Learned estimates of DFT results (not first-principles results):

| Compound | Space group | Case | Method | Formation energy E_f [eV] |
|---|---|---|---|---|
| BeSnO3 | R3c | neutral O vacancy, O-rich | ML-r²SCAN | 4.6 |
| Mg2VB4 | P-31m | neutral Mg vacancy (Vac_Mg), Mg-rich regime | ML-r²SCAN | 1.7 |
| InBAs2 | I-42d | neutral As vacancy (V_As), As-rich regime | ML-r²SCAN+rVV10 | 2.8 |
| Y7SiS5 | Cmcm | neutral S vacancy (V_S), S-rich regime | ML-r²SCAN | 4.6 |
| HfGaAl2 | I41/a | neutral Ga vacancy (V_Ga), Ga-rich regime | ML-r²SCAN | 1.8 |
| YAs15O24 | Pm | neutral Y vacancy, Y-rich | ML-r²SCAN+rVV10 | 11.7 |
| Sc5As4Se | Immm | neutral As vacancy, As-rich | ML-r²SCAN | 3.8 |
| Ni2AgN | Cmcm | neutral N vacancy, N-rich | ML-r²SCAN+rVV10 | 1.1 |